These calculated values have been blurred a little, so none is exact

Q: What does approximate HSE06 give for the Ti_Hf-H_i pair in monoclinic HfO2 [P21/c]?
A: The energy gain upon Ti_Hf(-1) + H_i(-1) → Ti_Hf–H_i(-2) is 0.06 eV.